Estimated by a model fitted to DFT

Calculations on P on the Al site neighboring Li on the Al site in alpha-aluminium oxide [R-3c, #167] with ML-estimated HSE06 yield a binding energy (positive if they attract) (between neutral defects) of 9.24 eV.

With estimated HSE06, we obtain for vanadium at an interstitial site neighboring Si on the As site in ZB gallium monoarsenide a binding energy (positive if they attract) (Si_As(-1) + vanadium_i(+1) → Si_As–vanadium_i(0)) of 0.58 eV.